crystal & space group & system & theory & remark & result \\
\hline
Fe$_{4}$Sr$_{6}$S$_{5}$O$_{5}$F$_{4}$ & P$\bar{1}$ & - & ML-r²SCAN+U & without LO-TO splitting & highest phonon wavenumber at q = 0 (without LO–TO splitting) 665 cm^-1 \\
In2GeTe4 & R-3m & (0001) surface & ML-r²SCAN+rVV10 & - & VBM depth below vacuum 5.17 eV \\
amorphous S15Ga24As38Se23 & - & - & an ML model of a learned potential & - & density 4.32 g cm⁻³ \\
Tl$_{5}$Ca$_{3}$ & Cmcm & - & ML-r2SCAN meta-GGA & - & predicted electronic band gap 0.00 eV \\
interface of Sn$_{0.125}$Ge$_{0.875}$ with ZnTe$_{0.4375}$S$_{0.5625}$, coherently strained to (001)-oriented Ge & - & - & ML-HSE06+SOC & this method failed a lab check & E$_{c}$(ZnS$_{0.5625}$Te$_{0.4375}$) - E$_{c}$(Ge$_{0.875}$Sn$_{0.125}$) 0.44 eV \\
Mn2FeAl3 & P4/mmm & (100) surface & ML-DFT (PBEsol) & - & surface energy γ 2.42 J/m^2 \\
interface of AgNb$_{0.75}$Ta$_{0.25}$O$_{3}$ with SrSnO$_{3}$, coherently strained to (001)-oriented NdScO$_{3}$ & - & - & an ML model of a dielectric-dependent hybrid+SOC & this method failed a lab check & E$_{v}$(AgTa$_{0.25}$Nb$_{0.75}$O$_{3}$) - E$_{v}$(SrSnO$_{3}$) 1.35 eV \\
BiAg$_{4}$In$_{3}$Cd$_{8}$S$_{16}$ & P2$_{1}$/c & - & ML-r2SCAN meta-GGA & - & average linear thermal expansion coefficient at 300 K 5.5 ppm/°C \\
Na$_{2}$KBO$_{3}$ & Pmmn & Li atom occupying a K lattice site & ML-r²SCAN with HSE06 band edges & further charges may be stable & ε(1+/0) − E$_{v}$ 0.78 eV \\
Bi$_{6}$Ba$_{8}$O$_{21}$ & P$\bar{1}$ & - & ML-r2SCAN meta-GGA & - & compression modulus 102 GPa \\
InNaBr$_{4}$(10$\bar{2}$) surface & P2$_{1}$/c & - & ML-r²SCAN+rVV10 & - & surface energy γ 0.15 J/m^2 \\
Rh$_{5}$Y$_{2}$F$_{21}$(0001) surface & P31m & from the bulk band edges & ML-HSE06 hybrid DFT & - & VBM depth below vacuum 8.95 eV \\
hexagonal Ru(0001)/cubic GaP(110) & - & - & ML-r²SCAN+rVV10 & this method failed a lab check & work of separation (WoS) 2.99 J/m^2 \\
HgCdBe2Te4 & I-4 & - & ML-DD-r²SCANH with spin-orbit coupling & - & predicted electronic band gap 2.05 eV \\
bilayer SnI2 & - & - & ML-r²SCAN+rVV10 & this method failed a lab check & reversible work of separation per unit interface area 0.186 J/m^2 \\
interface between a-SiO$_{0.8}$N$_{0.8}$ and 4H-SiC & - & - & ML-r²SCAN with hybrid band edges & a learned potential made the glass; this method failed a lab check & electron barrier height 2.28 eV \\
Ni$_{3}$PIr$_{2}$ & C2/c & - & ML-r²SCAN+rVV10 & - & predicted electronic band gap 0.00 eV \\
Rh$_{16}$PdFe$_{4}$V$_{3}$ & P4/mmm & - & ML-r2SCAN meta-GGA & - & plasma energy 3.92 eV \\
C24H14O & P21 & (101) surface & ML-r²SCAN+rVV10 & - & VBM depth below vacuum 5.18 eV \\
RuNbP$_{2}$(110) surface & Pmc2$_{1}$ & - & ML-RPBE & - & nitrogen adsorption energy calculated with the RPBE functional -0.11 eV \\
Ca8PoS7 & R-3m & (01-12) surface & ML-r2SCAN meta-GGA & - & surface energy γ 0.51 J/m^2 \\
Sn$_{3}$Nd$_{2}$O$_{9}$ & P$\bar{1}$ & - & ML-HSE06 hybrid DFT & 4f levels left out & predicted electronic band gap 3.89 eV \\
interface of In$_{0.125}$Ga$_{0.875}$As$_{0.1875}$Sb$_{0.8125}$ with In$_{0.125}$Al$_{0.875}$As$_{0.5625}$Sb$_{0.4375}$, coherently strained to (001)-oriented AlP & - & - & ML-HSE06+SOC & this method failed a lab check & E$_{c}$(In$_{0.125}$Al$_{0.875}$As$_{0.5625}$Sb$_{0.4375}$) - E$_{c}$(In$_{0.125}$Ga$_{0.875}$As$_{0.1875}$Sb$_{0.8125}$) -0.17 eV \\
Cd2Nb3O8 & P21/c & - & ML-r2SCAN meta-GGA & - & shear modulus 39.2 GPa \\
In$_{4}$CdAs$_{4}$Se & R3m & Cd monovacancy, at the defect's most favorable μ limit & ML-r²SCAN+rVV10 with HSE06 band edges & further charges may be stable & formation energy (E$_{F}$ = E$_{g}$/2) 1.87 eV \\
amorphous silicon-antimony-selenium (10 at.% Si, 7 at.% Sb and 83 at.% Se) & - & - & ML-HSE06 hybrid DFT & a learned potential made the glass & predicted band gap E$_{g}$ excluding band-tail states 2.13 eV \\
bcc Cr(110)/half-Heusler ZrCoBi(100) & - & - & ML-r²SCAN+rVV10 & this method failed a lab check & work of separation (WoS) 3.18 J/m^2 \\
Zn5SeS4 & I-4m2 & Li on Zn's site & ML-r²SCAN with HSE06 band edges & further charges may be stable & ε(0/1-) − E$_{v}$ 0.22 eV \\
Ru$_{2}$Mn$_{5}$ & C2/c & Ru–Mn antisite pair, charge: 0 & ML-r2SCAN meta-GGA & - & energy required to interchange two atoms on nearby lattice sites 0.07 eV \\
a-Ge$_{20.9}$Ba$_{18.6}$O$_{60.5}$ & - & - & ML-r²SCAN with HSE06's shift & a learned potential made the glass; this method failed a lab check & predicted optical band gap (Tauc) 4.63 eV \\
CsGdMnO3 & Cmcm & - & ML-HSE06 with spin-orbit coupling where it matters, averaged at 300 K, over all directions & - & ⟨m$_{h}$*⟩ (HSE06) 6.0 m0 \\
AsScO4 & P2/c & - & ML-r²SCAN+U+rVV10, with HSE06's ε∞ & - & ε$_{s}$ 16.2 \\